Machine-learning estimates, not calculations

| formula | space group | system | method | result |
|---|---|---|---|---|
| monoclinic HfO2 | P21/c | 1NN complex of one Mo atom in place of a host Hf atom with substitutional In on the Hf site | ML-estimated HSE06 | binding energy of the +2 complex 0.16 eV |
| monoclinic ZrO2 | P21/c | Mg on Zr's site next to Na on Zr's site | estimated HSE06 | binding energy with the Fermi level at the host's own trapped hole's level 0.02 eV |